Estimates, from a fitted model

For each compound: ML-estimated Debye temperature θ_D [K]; ML-estimated volume per atom [Å³]; ML-estimated coefficient of thermal conductivity [W/(m K)]; ML-estimated Young modulus [GPa]
GdPt<sub>3</sub>B<sub>0.3325</sub>O<sub>0.0175</sub> is 239 16.85 15 180
Ca4Sb2O9 is 518 12.98 4.5 170
As12 Nd1 Ru4 is 352 18.06 3.2 180
W<sub>6</sub>Ta<sub>6</sub>C is 322 15.88 22 310
NdCrSi<sub>3</sub> is 381 16.76 5.2 180
Nb<sub>0.84</sub>Rh<sub>0.16</sub> is 318 17.25 30 170
NbGeS<sub>4</sub> is 274 21.3 2.5 59
Br0.47Mo0.53 is 167 23.2 2.4 36